Machine-learning estimates, not calculations

Compound & Theory & Remark & Work of separation [J/m²] \\
\hline
ε-Cu$_{15}$Si$_4$(110)/hexagonal WC(10-11) & estimated r²SCAN+rVV10 & - & 3.9 \\
α-Ga(001)/γ′-Cu$_3$Al(100) & estimated r²SCAN+rVV10 & - & 2.2 \\
cubic ThN(100)/Heusler Co$_2$FeSi(100) & estimated r²SCAN+rVV10 & - & 3.3 \\
orthorhombic Pd$_2$B(101)/rhombohedral Al$_6$Ge$_5$(10-11) & estimated r²SCAN+rVV10 & this method failed a lab check: work of separation & 2.5 \\
Pm-3m Ti3AlC(111) on P63/mmc WS2(0001) & estimated r²SCAN+rVV10 & this method failed a lab check: work of separation & 1.4 \\
TiSi$_2$(001) (Cmcm)/cubic Ge(111) & estimated r²SCAN+rVV10 & this method failed a lab check: work of separation & 1.8 \\
P6/mmm HfB2(10-11) on Fm-3m NdS(100) & estimated r²SCAN+rVV10 & - & 1.7 \\
cubic SrHg(111)/trigonal Ta$_2$C(01-11) & estimated r²SCAN+rVV10 & - & 1.9 \\
Sr(001)/CoSi(110) (FeSi type) stack & estimated r²SCAN+rVV10 & this method has passed no lab check, and failed one on pairs that react & 1.9 \\
tetragonal Nb$_3$Si$_2$(100)/orthorhombic Ag$_2$BaSnS$_4$(001) & estimated r²SCAN+rVV10 & this method failed a lab check: work of separation & 2.6 \\
antiperovskite Ti$_3$InN(100)/cubic PtP$_2$(100) & estimated r²SCAN+rVV10 & this method failed a lab check: work of separation & 3.7 \\
tetragonal Ta$_2$Se(001)/cubic ZrB$_{12}$(100) & estimated r²SCAN+rVV10 & - & 0.7 \\
rhombohedral YOF(0001)/post-perovskite CaPtO$_3$(010) & estimated r²SCAN+rVV10 & - & 0.9 \\
cubic SrTl(110)/orthorhombic Co$_2$Si(001) & estimated r²SCAN+rVV10 & - & 2.2 \\
fcc Pt(111)/cubic RbCl(100) & estimated r²SCAN+rVV10 & this method failed a lab check: work of separation & 0.5 \\
hexagonal Cd(10-11)/tetragonal Sn(110) & estimated r²SCAN+rVV10 & - & 1.2 \\
Pm-3m Ba3SnO(110) on P63mc GaN(11-20) & estimated r²SCAN+rVV10 & this method failed a lab check: work of separation & 1.1 \\
orthorhombic Ag2BaSnSe4(010)/orthorhombic Sr2PdO3(001) junction & estimated r²SCAN+rVV10 & - & 0.4 \\
Ni(001)/HfO$_2$(100) (polar orthorhombic hafnia structure) stack & estimated r²SCAN+rVV10 & this method failed a lab check: a work of adhesion's change between two substrates & 1.8 \\
B2 TbMg(111)/cubic PbTiO$_3$(100) & estimated r²SCAN+rVV10 & this method failed a lab check: work of separation & 2.9 \\
hexagonal PdTe(10-11)/rhombohedral AgScO$_2$(01-12) & estimated r²SCAN+rVV10 & this method failed a lab check: work of separation & 0.6 \\
fcc Au(110)/trigonal Ta$_2$C(01-11) & estimated r²SCAN+rVV10 & - & 2.9 \\
Im-3m Nb(111) on F-43m InSb(111)A & estimated r²SCAN+rVV10 & this method failed a lab check: work of separation & 2.7 \\
orthorhombic Pd$_3$S(111)/hexagonal Sr(10-11) & estimated r²SCAN+rVV10 & - & 2.6 \\
P42/mnm Ti2N(111) on P-6m2 ZrTe(10-10) & estimated r²SCAN+rVV10 & - & 1.7 \\
Cmcm Zr3AlN(001) on I-42m Cu2CdSiTe4(103) & estimated r²SCAN+rVV10 & this method failed a lab check: work of separation & 2.2 \\
Al(001) on B-ended ScB2(0001) (aluminium diboride structure) & estimated r²SCAN+rVV10 & this method has passed no lab check, and failed one on pairs that react & 3.9 \\
Pm-3m ScRh3(110) on Pnma Sb2S3(101) & estimated r²SCAN+rVV10 & this method failed a lab check: work of separation & 2.5 \\
hexagonal Pt$_2$B(0001)/cubic BaMoO$_3$(111) & estimated r²SCAN+rVV10 & - & 3.4 \\
hexagonal Nb$_2$GaC(0001)/trigonal PtSe$_2$(0001) & estimated r²SCAN+rVV10 & - & 2.4 \\
tetragonal MgSiAs$_2$(101)/cubic CuI(100) & estimated r²SCAN+rVV10 & - & 0.7 \\
cubic YPd$_3$(100)/tetragonal Hf$_2$Si(101) & estimated r²SCAN+rVV10 & - & 3.9 \\